Estimates, from a fitted model

For each compound: ML-estimated band-gap energy [eV]; ML-estimated coefficient of linear thermal expansion [10⁻⁶/K]
InLu5S9 2.47, 8
Ag2TeS2.75Se0.25 1.69, 18
GaFe3O9Te 2.31, 7.7
MgNdSbO 1.53, 13
MnLaPO5 (P-1) 4.93, 10
Ag1.81Cu1.19PS4 2.44, 10
Ba0.1Cd0.9O2 3.35, 14
CoSmMgO4 2.13, 9
Cu1.58Ag0.42ZnSiS4 2.98, 9
CaCo0.1Fe0.9SeO 1.77, 11
Fe7CO12 2.38, 10
Br2CuS2Sr2 1.53, 20
Cu3Eu6SmAsO16 2.30, 9
Nb2MgBa3S9 (Pm-3m) 1.45, 16
Na2SrSn0.92Ca0.08O4 4.05, 16
HgZnTe2 0.66, 6.4